Compound, Symmetry, Theory, Specific surface energy [J/m2]
O9 Sr4 Ta2(11-20) surface, P-62m, ML-r2SCAN, 0.88